A machine-learned model estimated all of the following values to approximate the stated functional; they are not calculations or measurements. Some random noise has been added.

Surrogate r2SCAN puts the best-site segregation energy (interface minus semiconductor interior) for Hf2Ga3 (relaxed from COD 1522706) on Ge(111) with Al at an interstitial site at the interface (remark: an idealized interface) at -2.7 eV.
With exchange and correlation described by surrogate HSE06, the trapping energy (energy released when the neutral cluster binds one more neutral interstitial) for a cluster of four Sn substituted next to a vacancy in Si with a single vanadium interstitial attached is about 1.9 eV.
The surrogate HSE06 value of the defect-pair binding energy for the 1NN complex of an extra Fe atom between lattice sites with one Hf atom in an interstitial position in SrTiO3 (remark: all defects neutral) is 0.99 eV.
Within the surrogate r2SCAN approximation, the dopant segregation energy (best interface site relative to the semiconductor interior, negative if the interface is preferred) for Pd at an interstitial site at the boundary between Si(111) and a film of Pt (remark: an idealized interface) takes the value -2.6 eV.
The value we adopt for the surrogate HSE06 defect-pair binding energy of one Al atom in an interstitial position and the Ge_Si substitutional defect side by side in Si (remark: all defects neutral) is -0.2 eV.
Here the work of separation (relaxed separated slabs minus the joined interface, per unit area, with the impurity on its preferred side) for a film of Cu(111) on B-ended TaB2(0001) (aluminium diboride structure) with Cr at 10.8 atoms per nm² at the interface (remark: not checked against measurements) is given by surrogate r2SCAN as 3.2 J/m².
